ordered CuIn₀.₅Ga₀.₅S₂ (I-42m, No. 121), copper-site magnesium / ML-r2SCAN with HSE06 band edges (remark: further charges may be stable) / (0/+1) level relative to the valence band maximum: 1.4 eV
Au₂AlCrO₄ (C2/c, No. 15) / ML-r2SCAN+U and HSE06 / ε_∞: 6.8
Li₈FeCo₇Ge₈ (P-4m2, No. 115), neutral vacancy on the iron sublattice, μ_Fe at the Fe-rich limit / ML-r2SCAN meta-GGA / formation energy: 0.4 eV
hexagonal MoS₂(0001)/tetragonal Ba₂ZrO₄(110) heterojunction / ML-r2SCAN+rVV10 with HSE06 band edges / valence band offset E_v(film) − E_v(substrate): 0.8 eV
Zn₆As₂N (Fm-3m, No. 225) / ML-r2SCAN meta-GGA / predicted band gap: 0.0 eV
Ba₂LiSe (P4/nmm, No. 129), (1 0 3) face / ML-r2SCAN meta-GGA / E_vac − E_F: 2.3 eV
La₃TlGeS₇ (P6₃, No. 173), (10-10) face / ML-r2SCAN meta-GGA / valence band maximum below the vacuum level: 5.4 eV
SrCuRhS₃ (P2₁/m, No. 11) / ML-GW (G0W0@HSE06) / predicted band gap: 1.3 eV
Sr3CdTa2O9 (C2), Ta and Sr on each other's sites, charge: 0 / ML-r2SCAN meta-GGA / formation energy of a close antisite pair: 3.9 eV
GeIBr (Cc, No. 9) / ML-r2SCAN+rVV10 / hole effective mass: 1.0 m_e
BL As₂SO₆ / ML-r2SCAN+rVV10 (remark: this method failed a lab check) / work of adhesion (W_ad): 0.31 J m⁻²
GeSiHCl (P3m1, No. 156) / ML-r2SCAN+rVV10 (remark: without LO-TO splitting) / highest optical phonon frequency at Γ: 1859 cm⁻¹
C₁₂H₁₀Li₂O₆ (C2/c, No. 15), (0 0 1) face / an ML model of the study of adsorption in HSE06+D4 (starting from r2SCAN's structures) / hydrogen adsorption energy E_ads at the HSE06-D4 level: 0.6 eV
Hf3Mo6Se12S2O4 (P42/mnm) / ML-r2SCAN+rVV10 (remark: without LO-TO splitting) / highest optical phonon frequency at Γ: 630 cm⁻¹
Th2N2S (P-3m1), (0001) surface / ML-r2SCAN+rVV10 / valence band maximum below the vacuum level: 5.6 eV
amorphous Te27Sn7Ag66 / ML-r2SCAN+rVV10 (remark: a learned potential made the glass) / modulus of elasticity in tension: 42 GPa